# Output of a DFT surrogate for real and hypothetical materials (not simulated directly)

Sn₂O₃(OH)₂ (001) surface (space group C2/m, monoclinic), from the bulk band edges | ML-DFT-HSE06 | ionization potential (IP) 8.56 eV
Na₂YInSe₄ (010) surface (space group P2/c, monoclinic), from the bulk band edges | ML-DFT-HSE06 | ionization potential (IP) 5.83 eV
SrWO₄ (110) surface (space group P2/c, monoclinic), from the bulk band edges | ML-DFT-HSE06 | ionization potential (IP) 7.78 eV
ordered K₀.₅Rb₀.₅DyS₂ (100) surface (space group P1, triclinic), from the bulk band edges | ML-DFT-HSE06 (remark: 4f levels left out) | ionization potential (IP) 4.83 eV